Estimated by a model fitted to DFT

formula; symmetry; case; method; result
boron nitride; F-43m, no. 216; P_B-P_N; estimated HSE06; pairing energy (positive = bound) for Fermi energy at the conduction band edge 1.45 eV
α-quartz SiO2; P3221; As on Si's site next to Hf on Si's site; ML-HSE06; pairing energy (positive = bound) for neutral pair from neutral constituents 0.35 eV
β-silicon carbide; -; Ag_C-Ga_Si; ML-HSE06; pairing energy (positive = bound) for neutral pair from neutral constituents 1.84 eV
beta-gallium oxide; -; Se_O-F_i; surrogate HSE06; pairing energy (positive = bound) for Se_O^{×} + F_i′ ⇌ (Se_O-F_i)′ 0.26 eV
theta-alumina; C2/m, no. 12; Zr_Al-Cu_i; surrogate HSE06; pairing energy (positive = bound) for Fermi energy at the valence band edge -1.27 eV
zincblende indium phosphide; -; Ga_P-Sc_In; ML-predicted HSE06; pairing energy (positive = bound) for Ga_P^{•} + Sc_In^{×} ⇌ (Ga_P-Sc_In)^{•} 0.27 eV
zincblende gallium arsenide; F-43m, no. 216; Cu_Ga-Hf_Ga; ML-estimated HSE06; pairing energy (positive = bound) for neutral pair from neutral constituents 1.55 eV
ordered Hf0.5Zr0.5O2; Pc, no. 7; Lu_Hf-C_i, long-range-ordered alloy; surrogate HSE06; pairing energy (positive = bound) for Lu_Hf′ + C_i^{•} ⇌ (Lu_Hf-C_i)^{×} 0.39 eV
InGaZnO4; P2/m; O on Ga's site next to Si on O's site, an ordered alloy; estimated HSE06; pairing energy (positive = bound) for O_Ga^{×} + Si_O^{×} ⇌ (O_Ga-Si_O)^{×} 3.54 eV
sinoite (disilicon dinitride oxide); -; Be_Si-Fe_i; ML-HSE06; pairing energy (positive = bound) for Fermi energy at the conduction band edge -0.22 eV
2H-MoS2; P63/mmc; W on Mo's site next to interstitial F; estimated HSE06; pairing energy (positive = bound) for W_Mo^{×} + F_i′ ⇌ (W_Mo-F_i)′ -0.1 eV
o-hafnium oxide; Pca2_1, no. 29; W_Hf-v_O; estimated HSE06; pairing energy (positive = bound) for W_Hf′′′′ + v_O′′ ⇌ (W_Hf-v_O)′′′′′′ 1.07 eV
wurtzite gallium nitride; -; Y_Ga-Cl_i; estimated HSE06; pairing energy (positive = bound) for Y_Ga^{×} + Cl_i^{×} ⇌ (Y_Ga-Cl_i)^{×} 0.47 eV
baddeleyite (zirconia); -; La_Zr-Si_O; ML-HSE06; pairing energy (positive = bound) for La_Zr′ + Si_O^{••} ⇌ (La_Zr-Si_O)^{•} 1.1 eV
periclase (magnesium oxide); -; C_Mg-Ga_Mg; estimated HSE06; pairing energy (positive = bound) for C_Mg′ + Ga_Mg′ ⇌ (C_Mg-Ga_Mg)′′ 2.5 eV
bixbyite scandium oxide; -; F_O-Sn_Sc; ML-predicted HSE06; pairing energy (positive = bound) for F_O′ + Sn_Sc′ ⇌ (F_O-Sn_Sc)′′ 0.77 eV
HfSiO4; I41/amd; La on Si's site next to Ta on Hf's site; ML-predicted HSE06; pairing energy (positive = bound) for La_Si′ + Ta_Hf^{•} ⇌ (La_Si-Ta_Hf)^{×} 0.79 eV
zincblende Si0.5Ge0.5; F-43m, no. 216; S_Ge-Co_i, long-range-ordered alloy; ML-estimated HSE06; pairing energy (positive = bound) for neutral pair from neutral constituents 0.84 eV
c-silicon; -; Cr_i-Si_i; ML-estimated HSE06; pairing energy (positive = bound) for Fermi energy at the conduction band edge 2.23 eV
beta-silicon nitride; -; S_N-Na_i; estimated HSE06; pairing energy (positive = bound) for S_N′ + Na_i^{•} ⇌ (S_N-Na_i)^{×} 1.43 eV
wurtzite AlN; P63mc; Ga on Al's site next to I on N's site; estimated HSE06; pairing energy (positive = bound) for Fermi energy at the valence band edge 0.16 eV
argutite (germanium dioxide); -; C_O-v_O; ML-estimated HSE06; pairing energy (positive = bound) for C_O^{••} + v_O^{••} ⇌ (C_O-v_O)^{••••} -0.07 eV
gallium antimonide-I; -; Mg_Ga-H_i; estimated HSE06; pairing energy (positive = bound) for neutral pair from neutral constituents 1.26 eV
zincblende aluminum arsenide; -; Fe_Al-P_Al; estimated HSE06; pairing energy (positive = bound) for Fermi energy at the conduction band edge 0.27 eV